| crystal | space group | system | functional | remark | E_vac − E_VBM [eV] |
|---|---|---|---|---|---|
| Na₂PtO₃ | C2/c, monoclinic | (101) surface plane, from the bulk band edges | ML-hybrid DFT (HSE06) | - | 5.0 |
| ordered Na₀.₅Li₀.₅TaSe₂ | P-3m1, trigonal | (0001) surface plane, from the bulk band edges | ML-hybrid DFT (HSE06) | - | 2.0 |
| Sr₂Nb₂MoPO₁₁ | P-1, triclinic | (100) surface plane, from the bulk band edges | ML-hybrid DFT (HSE06) | - | 5.1 |
| ScRhCS | P6₃mc, hexagonal | (11-20) surface plane, from the bulk band edges | ML-hybrid DFT (HSE06) | - | 4.7 |
| GeS₄ | I4₁/amd, tetragonal | (100) surface plane, from the bulk band edges | ML-hybrid DFT (HSE06) | - | 6.3 |
| In₂WO₆ | P4₂/mnm, tetragonal | (110) surface plane, from the bulk band edges | ML-r²SCAN+U | - | 7.8 |
| CoTiTeO₆ | P-31c, trigonal | (0001) surface plane, from the bulk band edges | ML-hybrid DFT (HSE06) | - | 7.6 |
| Ga(BrO₃)₃ | P6₃, hexagonal | (11-20) surface plane, from the bulk band edges | ML-hybrid DFT (HSE06) | - | 9.6 |
| Ag₅Hf₂F₁₃ | P1, triclinic | (1-20) surface plane, from the bulk band edges | ML-DFT (r2SCAN) | - | 6.7 |
| ScGa₃O₆ | P2₁/m, monoclinic | (11-1) surface plane, from the bulk band edges | ML-r²SCAN+rVV10 | - | 7.7 |
| PdGe2O6 | P42/mnm | (310) surface, from the bulk band edges | ML-hybrid DFT (HSE06) | - | 8.8 |
| Tutton's salt Tl₂Fe(SO₄)₂·6H₂O | - | (10-2) surface plane, from the bulk band edges | ML-hybrid DFT (HSE06) | - | 5.3 |
| NaScTe₂ | P6₃/mmc, hexagonal | (10-10) surface plane, from the bulk band edges | ML-r²SCAN+rVV10 | - | 4.8 |
| CaOBr₂ | Cm, monoclinic | (110) surface plane, from the bulk band edges | ML-DFT (r2SCAN) | - | 6.9 |
| YBiS₃ | Pnma, orthorhombic | (001) surface plane, from the bulk band edges | ML-hybrid DFT (HSE06) | - | 6.4 |
| β-AlF₃ | - | (010) surface plane, from the bulk band edges | ML-DFT (r2SCAN) | - | 11.3 |
| perovskite NaFeF₃ | - | (211) surface plane, from the bulk band edges | ML-r²SCAN+U | - | 5.1 |
| ZnS | F-43m, cubic | (110) surface plane, from the bulk band edges | ML-hybrid DFT (HSE06) | - | 6.8 |
| MnWO₄ | Cmcm, orthorhombic | (011) surface plane, from the bulk band edges | ML-r²SCAN+U | - | 6.9 |
| Cs₃CuO₃ | P2₁/c, monoclinic | (102) surface plane, from the bulk band edges | ML-hybrid DFT (HSE06) | - | 3.5 |
| In₂AlAs₃ | I-4m2, tetragonal | (116) surface plane, from the bulk band edges | ML-hybrid DFT (HSE06) | - | 5.3 |
| BaMgTe₂O₇ | Ama2, orthorhombic | (010) surface plane, from the bulk band edges | ML-DFT (r2SCAN) | - | 5.4 |
| C₁₁H₁₉NO₅ | P2₁, monoclinic | (001) surface plane, from the bulk band edges | ML-DFT (r2SCAN) | - | 5.8 |
| K₅SnBi₃ | P2₁/c, monoclinic | (011) surface plane, from the bulk band edges | ML-hybrid DFT (HSE06) | - | 2.8 |
| Ba₃Dy₄O₉ | R32, rhombohedral | (01-12) surface plane, from the bulk band edges | ML-DFT (r2SCAN) | 4f levels left out | 4.2 |
| SrVO₃ | P-1, triclinic | (100) surface plane, from the bulk band edges | ML-hybrid DFT (HSE06) | - | 5.2 |
| CuReO₄ | P-3, trigonal | (20-21) surface plane, from the bulk band edges | ML-hybrid DFT (HSE06) | - | 7.0 |
| Y2ZnO4 | C2/m | (001) surface, from the bulk band edges | ML-DFT (r2SCAN) | - | 6.4 |
| GeW₂O₇ | P2₁, monoclinic | (001) surface plane, from the bulk band edges | ML-r²SCAN+U | - | 7.1 |
| Yb(OH)3 | P63/m | (11-20) surface, from the bulk band edges | ML-DFT (r2SCAN) | - | 5.7 |
| Ca₂Fe₂O₇(O₂) | C2/c, monoclinic | (22-1) surface plane, from the bulk band edges | ML-hybrid DFT (HSE06) | - | 7.1 |
| C₁₀H₈ClN | Pca2₁, orthorhombic | (100) surface plane, from the bulk band edges | ML-r²SCAN+rVV10 | - | 5.6 |